Estimates, from a fitted model

The ML-estimated heat conductivity of PdZnCs is 15 W m⁻¹ K⁻¹ (room temperature).
The room-temperature ML-estimated band gap in SnGaLiTe₄ is 1.08 eV.
The ML-estimated thermal conductivity λ of Sr₂SiSb₂O₉ is 0.0287 W/(cm K).
Cs₀.₉Na₀.₁ZnF₃ (Pm3̄m, No. 221) exhibits an ML-estimated lattice parameter of 4.660 angstroms.
MnSr₂O₃: ML-estimated band gap energy = 3.20 eV
ML-estimated Debye temperature θ_D [Ni₂NbAs₂ (space group I4/mmm, No. 139)] = 377 K
Input parameters for ZnGeSb2: ML-estimated conduction-band effective mass = 0.0215 m_e
Right, the ML-estimated enthalpy of formation ΔH_f of Cs3Bi1.25Sb0.75Cl9 is -1.59 eV/atom.
Table 1. Selected properties of CaSnGe₃O₉ (P6̄c2, No. 188). ML-estimated static permittivity: 8.0
At ambient conditions the ML-estimated shear modulus of ScMg₂ (P6₃/mmc, No. 194) is 28.2 GPa.
Q: What is the ML-estimated coefficient of thermal expansion of Sc₃BO₆?
A: 7.9 10⁻⁶/K.
In Fe₂Sr₄O₇, ML-estimated conductivity effective mass of electrons is 6.7 m0.